Predictions of a model fitted to DFT for known or invented materials:

Q: What does ML-r2SCAN meta-GGA give for Zr6Pd5Au (space group Cmmm)?
A: The ε_1 at 633 nm is -9.4.

Task: estimate the ML-r2SCAN meta-GGA result for CaSc2Si2 (space group P4/mbm).
Answer: ε_1 at 633 nm 5.1

Task: estimate the ML-r2SCAN meta-GGA result for Sc6WAs2 (space group Immm).
Answer: ε_1 at 633 nm 4.1

Q: What does ML-r2SCAN meta-GGA give for TiRhZn (space group P-62m)?
A: The ε_1 at 633 nm is 4.9.

Task: estimate the ML-r2SCAN meta-GGA result for Co3PbSnS2 (space group R-3m).
Answer: ε_1 at 633 nm 7.7

Task: estimate the ML-r2SCAN meta-GGA result for Cr9Si7Pt2 (space group I4/mmm).
Answer: ε_1 at 633 nm 5.5

Q: What does ML-r2SCAN meta-GGA give for La5Y4Sc2Ge8Pt10 (space group P-4m2)?
A: The ε_1 at 633 nm is 5.6.

Q: What does ML-r2SCAN meta-GGA give for Ti3NiAu2Al3 (space group P-62m)?
A: The ε_1 at 633 nm is 0.3.

Task: estimate the ML-r2SCAN meta-GGA result for Sr4FeMoRu (space group C2/m).
Answer: ε_1 at 633 nm -0.3

Task: estimate the ML-r2SCAN meta-GGA result for Pt5AgAu4 (space group P4/mmm).
Answer: ε_1 at 633 nm -10.9

Task: estimate the ML-r2SCAN meta-GGA result for Nb3Al3C (space group Fd-3m).
Answer: ε_1 at 633 nm 4.2

Q: What does ML-r2SCAN meta-GGA give for Sr4Cu8PdW3 (space group Cmmm)?
A: The ε_1 at 633 nm is 0.0.